Compound, Space group, System, Functional, Remark, Result
orthorhombic CsBaBr3, "Pnma, No. 62", -, ML-r2SCAN and r2SCAN+rVV10, -, static εr 6.7
rhombohedral SrCaTi2O6, "R3, No. 146", (10-14)-oriented surface, ML-r2SCAN meta-GGA, -, E_vac − E_VBM 6.18 eV
monoclinic Ba2AgGa2, "C2/m, No. 12", -, ML-r2SCAN meta-GGA, -, E_f -0.39 eV per atom
monoclinic KBe5Al4B11O28, "P2, No. 3", -, ML-r2SCAN meta-GGA, -, electron band mass 0.66 m_e
hexagonal YCeH2At4, "P-6m2, No. 187", -, ML-HSE06 hybrid DFT, -, estimated band-gap energy 3.27 eV
Sr2ScGaAs4Se9, Cmc21, -, ML-HSE06 hybrid DFT, -, estimated band-gap energy 1.35 eV
interface of β-In0.5Al1.5O3 with β-AlGa0.75In0.25O3 (substrate: β-Al0.75Ga1.25O3(001)), -, -, an ML model of a dielectric-dependent hybrid+SOC, this method failed a lab check, band offset CBM(β-AlIn0.25Ga0.75O3) − CBM(β-Al1.5In0.5O3) -0.24 eV
orthorhombic SrMgSb2, "Pbcm, No. 57", (010)-oriented surface, ML-r2SCAN+rVV10, -, surface energy 0.68 J/m2
(Al2O3)0.603(MgO)0.276(K2O)0.121 glass, -, -, ML-r2SCAN+rVV10, a learned potential made the glass, volumetric mass density 2.81 g/cm^3
orthorhombic CoRhSe2, "Pmc21, No. 26", -, ML-r2SCAN meta-GGA, -, shear modulus G 38.7 GPa
W5Si3/ZnO(10-10) interface, -, -, ML-r2SCAN with HSE06 band edges, this method failed a lab check, electron Schottky barrier -0.11 eV
(Al2O3)0.523(Ta2O5)0.279(TiO2)0.198 glass, -, -, ML-r2SCAN+rVV10, a learned potential made the glass, volumetric mass density 5.21 g/cm^3